Machine-learning estimates, not calculations

{"formula": "P4/mmm TaRu(101) on a P63/mmc NbSe2(0001) substrate", "xc": "surrogate r2SCAN+rVV10", "work of separation [J/m²]": 2.34}
{"formula": "I4/mmm Gd2BiO2(101) on an I-42m Cu2ZnGeS4(001) substrate", "xc": "surrogate r2SCAN+rVV10", "remark": "this method failed a lab check: work of separation", "work of separation [J/m²]": 0.97}
{"formula": "Pm-3m HfRu(110) on a R-3m BaGeF6(11-20) substrate", "xc": "surrogate r2SCAN+rVV10", "remark": "this method failed a lab check: work of separation", "work of separation [J/m²]": 0.81}
{"formula": "Fd-3m Pd13Te3(111) on P-31c Ti6O(0001)", "xc": "surrogate r2SCAN+rVV10", "work of separation [J/m²]": 4.53}
{"formula": "I41/amd YSi2(001) on a P4/mmm CuAu(001) substrate", "xc": "surrogate r2SCAN+rVV10", "work of separation [J/m²]": 3.94}
{"formula": "Fm-3m ScS(100) on a P-3m1 Er2O2Se(01-11) substrate", "xc": "surrogate r2SCAN+rVV10", "remark": "this method failed a lab check: work of separation", "work of separation [J/m²]": 1.32}
{"formula": "P-3m1 BaMg2Sb2(0001) on a P63mc CdSe(10-10) substrate", "xc": "surrogate r2SCAN+rVV10", "work of separation [J/m²]": 0.67}
{"formula": "Pm-3m LaSn3(100) on a Pm-3m TiIr3(100) substrate", "xc": "surrogate r2SCAN+rVV10", "work of separation [J/m²]": 3.68}
{"formula": "Pm-3m SmRh(100) on a P4/nmm ZrS(001) substrate", "xc": "surrogate r2SCAN+rVV10", "work of separation [J/m²]": 2.25}
{"formula": "Pnma TiSi(001) on P4/mmm FePd(001)", "xc": "surrogate r2SCAN+rVV10", "work of separation [J/m²]": 3.88}
{"formula": "Fd-3m LuRh2(100) on an Im-3m Mo(110) substrate", "xc": "surrogate r2SCAN+rVV10", "work of separation [J/m²]": 4.37}
{"formula": "Pm-3m MgPd(110) on a Fm-3m Pt(110) substrate", "xc": "surrogate r2SCAN+rVV10", "work of separation [J/m²]": 3.59}
{"formula": "Pt3Sn(111)/Al-ended aluminium diboride-structured AlB2(0001) stack", "xc": "surrogate r2SCAN+rVV10", "remark": "this method has passed no lab check, and failed one on pairs that react", "work of separation [J/m²]": 3.89}
{"formula": "Pnma CoB(001) on a P-421c Pd4Se(100) substrate", "xc": "surrogate r2SCAN+rVV10", "work of separation [J/m²]": 4.35}
{"formula": "Pm-3m Na3OCl(100) on an I-42d CdSnAs2(100) substrate", "xc": "surrogate r2SCAN+rVV10", "work of separation [J/m²]": 0.58}
{"formula": "P4/mmm MnPd(110) on a R-3m SrCN2(01-12) substrate", "xc": "surrogate r2SCAN+rVV10", "remark": "this method failed a lab check: work of separation", "work of separation [J/m²]": 0.78}
{"formula": "P-3m1 Mg3Sb2(0001) on a Pnma Sb2Se3(100) substrate", "xc": "surrogate r2SCAN+rVV10", "work of separation [J/m²]": 0.44}
{"formula": "Fe(110)/N-ended ε-Fe2N-structured Ta2N(11−21) stack", "xc": "surrogate r2SCAN+rVV10", "remark": "this method has passed no lab check, and failed one on pairs that react", "work of separation [J/m²]": 3.25}
{"formula": "P4/mmm Ca3BN3(110) on Pnma SrCaGe(001)", "xc": "surrogate r2SCAN+rVV10", "work of separation [J/m²]": 1.25}
{"formula": "Os(0001)/rutile-structured SnO2(110) stack", "xc": "surrogate r2SCAN+rVV10", "remark": "this method failed a lab check: a work of adhesion's change between two substrates", "work of separation [J/m²]": 2.03}
{"formula": "P63/mmc Nd(0001) on P6/mmm MgB2(10-10)", "xc": "surrogate r2SCAN+rVV10", "work of separation [J/m²]": 3.57}
{"formula": "Fm-3m Cu(100) on a Cmcm CaAg(001) substrate", "xc": "surrogate r2SCAN+rVV10", "work of separation [J/m²]": 2.22}
{"formula": "R-3m Bi4Se3(0001) on a P63/mmc AlTi4N3(0001) substrate", "xc": "surrogate r2SCAN+rVV10", "work of separation [J/m²]": 3.35}
{"formula": "P4/mmm TiAl(110) on a Fd-3m TiW(100) [bcc (100)] substrate", "xc": "surrogate r2SCAN+rVV10", "work of separation [J/m²]": 3.32}